Task: estimate the ML-r2SCAN + SOC result for Li2AgAt3 in Cc.
Answer: conduction-band spin splitting 0.2 meV